crystal  space group  functional  plasmonic FOM (−Re ε/Im ε) at 633 nm
Cu3In7Zn14Sr4Si  R-3m, no. 166  ML-r2SCAN  0.4
Mg2Rh5InSi2  P4/mbm  ML-r2SCAN  0.2
AgPb4Te5  I4/mmm  ML-r2SCAN+rVV10  0.0
La2Cu5Ge4  C2/m  ML-r2SCAN  0.0